## 6H-SiC(0001) with a TaNi2 overlayer
ML-r2SCAN with HSE06 band edges results
remark: this method failed a lab check
n-type barrier height: 1.17 eV

## InAs(001) with a TaV2 overlayer
ML-r2SCAN with HSE06 band edges results
remark: this method failed a lab check
n-type barrier height: -0.30 eV

## 4H-SiC(0001) with a PtCoO2 overlayer
ML-r2SCAN with HSE06 band edges results
remark: this method failed a lab check
n-type barrier height: 1.83 eV

## Ag3Sn on Si(111)
ML-r2SCAN with HSE06 band edges results
remark: this method failed a lab check
n-type barrier height: 0.68 eV